Surrogate-model predictions

Calculations on Li on Ga's site next to Mo on Ga's site in beta-Ga2O3 (C2/m) with estimated HSE06 yield a binding energy E_b ((Li_Ga–Mo_Ga)^{••} formed from Li_Ga′ + Mo_Ga^{•••}, positive = bound) of 1.66 eV. With estimated HSE06, we obtain for the Te_O-Na_i associate in α-quartz SiO2 (No. 154) (remark: shallow levels aren't counted) a (+/-) thermodynamic transition level above the valence band edge of 6.06 eV. Calculations on the V_O-Li_i associate in cubic Y2O3 with ML-HSE06 yield a binding energy E_b ((V_O–Li_i)^{•} formed from V_O^{×} + Li_i^{•}, positive = bound) of 0.5 eV. With estimated r²SCAN, we obtain for the Fe–vacancy pair moving on the Ge sublattice in rutile GeO2 (charge state -5) a migration barrier of 2.47 eV. Calculations on Ge on Ga's site next to Mn on Ga's site in zinc-blende GaP (F-43m) with ML-estimated HSE06 yield a binding energy E_b ((Ge_Ga–Mn_Ga)^{•} formed from Ge_Ga^{•} + Mn_Ga^{×}, positive = bound) of 0.09 eV. Calculations on the O_N-Li_i associate in wurtzite GaN (No. 186) with ML-HSE06 (remark: shallow levels aren't counted) yield a (2+/0) thermodynamic transition level below the conduction band edge of 0.11 eV. With surrogate HSE06, we obtain for Sc on Hf's site next to Y on Zr's site in HfZrO4 (Pc) (an ordered alloy) (remark: shallow levels aren't counted) a (2+/+) thermodynamic transition level above the valence band edge of 0.4 eV. With ML-HSE06, we obtain for the Ta_B-Y_B associate in hexagonal BN a binding energy E_b (neutral defects, positive = bound) of 0.97 eV. Calculations on Fe on Al's site next to interstitial C in θ-Al2O3 (C2/m) with ML-predicted HSE06 (remark: shallow levels aren't counted) yield a (2-/3-) thermodynamic transition level above the valence band edge of 5.87 eV. Calculations on the Ti_Zn-Li_i associate in wurtzite ZnO with estimated HSE06 yield a binding energy E_b ((Ti_Zn–Li_i)^{•} formed from Ti_Zn^{•} + Li_i^{•} + e⁻, positive = bound) of -0.36 eV. Calculations on the Ga_N-H_i associate in beta-Si3N4 with surrogate HSE06 yield a binding energy E_b ((Ga_N–H_i)^{×} formed from Ga_N^{×} + H_i^{×}, positive = bound) of 1.71 eV. Calculations on the Li_i-N_i associate in 4H-SiC with ML-estimated HSE06 yield a binding energy E_b ((Li_i–N_i)^{•} formed from Li_i^{•} + N_i^{×}, positive = bound) of 0.97 eV.